Machine-learning estimates, not calculations

When Fe atom at an interstitial site [+3] in SiGe, ordered as zinc blende (the real alloy is random) is calculated with surrogate r2SCAN, the migration enthalpy is 0.95 eV.

When vacancy-assisted Na on La sites (with V_La) with charge -5 in La2O3 (hexagonal) is calculated with surrogate HSE06, the kinetic barrier to long-range diffusion is 1.57 eV.